Estimates, from a fitted model

For each compound: ML-estimated direct gap [electron volts]; ML-estimated formation enthalpy [eV/atom]; ML-estimated fundamental gap [eV]
Cu$_3$S$_3$Sr: 1.31, -0.90, 1.33
AsO$_8$VY$_2$: 4.91, -2.93, 3.99
Ag$_3$S$_4$Si: 2.58, -0.42, 2.39
Co2PbI6: 2.05, -0.40, 2.82
MgSe$_7$Te$_3$Zn$_9$: 2.47, -0.83, 2.44
InLiSi: 1.36, -0.21, 0.61
As$_2$Mg$_3$O$_8$: 6.05, -2.39, 5.59
N$_{1.88}$Ti$_{0.12}$C$_{0.963}$: 3.33, 0.26, 3.15
Fe$_2$O$_{11}$Se$_4$: 2.53, -1.11, 2.44
Na$_3$Se$_4$V: 1.52, -1.00, 1.70
cubic HgO$_4$Y$_2$ (No. 227): 3.42, -2.95, 3.39
Cl$_6$H$_3$Sc: 5.68, -1.42, 5.49
tetragonal CoNaS$_2$ (No. 122): 1.51, -0.80, 1.01
Cs$_2$AgBiBr$_{5.66}$I$_{0.34}$: 2.50, -1.24, 2.19
Ge$_{0.39}$Sn$_{0.61}$S: 1.38, -0.47, 1.31
TaIrPb$_{0.6}$Sn$_{0.4}$: 1.87, -0.40, 1.46
monoclinic Ag$_5$As$_3$Si (No. 14): 0.83, -0.02, 0.60
In$_{0.01}$Ga$_{0.99}$P: 2.45, -0.52, 2.26
Ge6As: 0.58, 0.02, 0.53
GeO$_{0.83}$Se$_{0.17}$: 2.32, -1.14, 2.04
Sc$_{0.4}$Ga$_{0.6}$N: 3.99, -1.23, 3.65
IO$_5$Te: 3.55, -0.81, 3.18
HIr(SeO4)2: 2.63, -0.80, 2.54
Al$_{0.82}$Ga$_{1.18}$O$_3$: 6.35, -2.77, 5.90
CdNa$_2$Sb$_2$Sr: 0.85, -0.66, 0.76
cubic AgBiCl$_6$Rb$_2$ (No. 225): 3.53, -1.48, 2.68
SrScInCuSe4: 1.92, -1.35, 1.47
GeS$_{0.92}$Se$_{0.08}$: 1.58, -0.35, 1.56
I$_7$Sb$_2$Tl: 1.94, -0.35, 1.99
Sn$_{0.9}$In$_{0.1}$S: 1.29, -0.49, 1.10
Ge0.2Si0.8O2: 7.30, -2.92, 7.33
F$_4$Mn: 3.53, -2.33, 2.61